Approximate values from a learned model for real and hypothetical materials (not first-principles results).

At the ML-r2SCAN+rVV10 with HSE06 band edges level, the zinc(10-10)/1L bismuth selenide contact (remark: this method failed a lab check) shows an electron barrier of -0.78 eV.
At the ML-r2SCAN+rVV10 with HSE06 band edges level, the ruthenium aluminide (110)/1L bismuth oxychloride contact (remark: this method failed a lab check) shows an electron barrier of -0.26 eV.
At the ML-r2SCAN+rVV10 with HSE06 band edges level, the niobium(110)/1L platinum disulfide contact (remark: this method failed a lab check) shows an electron barrier of 1.89 eV.
According to ML-r2SCAN+rVV10 with HSE06 band edges, the Ti₃C₂Cl₂/1L bismuth oxychloride contact (remark: this method failed a lab check) has an electron barrier of -0.02 eV.
According to ML-r2SCAN+rVV10 with HSE06 band edges, the nickel monoaluminide (110)/1L molybdenum diselenide contact (remark: this method failed a lab check) has an electron barrier of 0.68 eV.
According to ML-r2SCAN+rVV10 with HSE06 band edges, monolayer GaTe on TaN(100) (remark: this method failed a lab check) has an electron barrier of 0.47 eV.
At the ML-r2SCAN+rVV10 with HSE06 band edges level, the zinc(0001)/1L zirconium nitride chloride contact (remark: this method failed a lab check) shows an electron barrier of 0.20 eV.
At the ML-r2SCAN+rVV10 with HSE06 band edges level, monolayer α-In2Se3 (tetrahedral In down) on VSe2 (remark: this method failed a lab check) shows an electron barrier of 1.12 eV.
At the ML-r2SCAN+rVV10 with HSE06 band edges level, the magnesium(0001)/1L gallium(II) sulfide contact (remark: this method failed a lab check) shows an electron barrier of 0.44 eV.
According to ML-r2SCAN+rVV10 with HSE06 band edges, the iridium oxide (110)/1L MoSi₂N₄ contact (remark: this method failed a lab check) has an electron barrier of 1.63 eV.
According to ML-r2SCAN+rVV10 with HSE06 band edges, the graphite/1L WSi₂N₄ contact (remark: this method failed a lab check) has an electron barrier of 1.62 eV.
According to ML-r2SCAN+rVV10 with HSE06 band edges, the niobium(110)/1L gallium selenide contact (remark: this method failed a lab check) has an electron barrier of 1.47 eV.
According to ML-r2SCAN+rVV10 with HSE06 band edges, the nickel(111)/1L α-In₂Se₃ (tetrahedral indium down) contact (remark: this method failed a lab check) has an electron barrier of 0.25 eV.
According to ML-r2SCAN+rVV10 with HSE06 band edges, the titanium ditelluride/1L zirconium disulfide contact (remark: this method failed a lab check) has an electron barrier of 0.28 eV.
According to ML-r2SCAN+rVV10 with HSE06 band edges, monolayer antimonene on NbN(100) (remark: this method failed a lab check) has an electron barrier of 0.53 eV.
At the ML-r2SCAN+rVV10 with HSE06 band edges level, monolayer Bi2Se3 on Os(0001) (remark: this method failed a lab check) shows an electron barrier of -0.65 eV.
According to ML-r2SCAN+rVV10 with HSE06 band edges, monolayer WSi2N4 on Cu(111) (remark: this method failed a lab check) has an electron barrier of 1.23 eV.
At the ML-r2SCAN+rVV10 with HSE06 band edges level, the yttrium(0001)/1L tungsten diselenide contact (remark: this method failed a lab check) shows an electron barrier of 0.73 eV.
At the ML-r2SCAN+rVV10 with HSE06 band edges level, the ruthenium(0001)/1L α-In₂Se₃ (tetrahedral indium down) contact (remark: this method failed a lab check) shows an electron barrier of 0.15 eV.
At the ML-r2SCAN+rVV10 with HSE06 band edges level, the Cu₃Au(111)/1L molybdenum disulfide contact (remark: this method failed a lab check) shows an electron barrier of 0.50 eV.
At the ML-r2SCAN+rVV10 with HSE06 band edges level, the tungsten disilicide (110)/1L platinum ditelluride contact (remark: this method failed a lab check) shows an electron barrier of 0.83 eV.
At the ML-r2SCAN+rVV10 with HSE06 band edges level, the indium(001)/1L titanium trisulfide contact (remark: this method failed a lab check) shows an electron barrier of 0.19 eV.
At the ML-r2SCAN+rVV10 with HSE06 band edges level, the zinc(10-10)/1L tin selenide contact (remark: this method failed a lab check) shows an electron barrier of 0.74 eV.
According to ML-r2SCAN+rVV10 with HSE06 band edges, the zinc(0001)/1L gallium(II) sulfide contact (remark: this method failed a lab check) has an electron barrier of 0.64 eV.
According to ML-r2SCAN+rVV10 with HSE06 band edges, the vanadium(110)/1L tin monoxide contact (remark: this method failed a lab check) has an electron barrier of 1.65 eV.
At the ML-r2SCAN+rVV10 with HSE06 band edges level, the silver(110)/1L palladium disulfide contact (remark: this method failed a lab check) shows an electron barrier of 0.44 eV.
At the ML-r2SCAN+rVV10 with HSE06 band edges level, monolayer phosphorene on Ru(10-10) (remark: this method failed a lab check) shows an electron barrier of 0.58 eV.
According to ML-r2SCAN+rVV10 with HSE06 band edges, the lead(110)/1L molybdenum ditelluride contact (remark: this method failed a lab check) has an electron barrier of 0.42 eV.
At the ML-r2SCAN+rVV10 with HSE06 band edges level, the titanium(11-20)/1L palladium disulfide contact (remark: this method failed a lab check) shows an electron barrier of 1.41 eV.
At the ML-r2SCAN+rVV10 with HSE06 band edges level, monolayer ZrSe3 on Ni(111) (remark: this method failed a lab check) shows an electron barrier of 0.23 eV.
At the ML-r2SCAN+rVV10 with HSE06 band edges level, the ruthenium(10-10)/1L WSi₂N₄ contact (remark: this method failed a lab check) shows an electron barrier of 0.64 eV.
According to ML-r2SCAN+rVV10 with HSE06 band edges, the tin(100)/1L germanium monosulfide contact (remark: this method failed a lab check) has an electron barrier of 1.02 eV.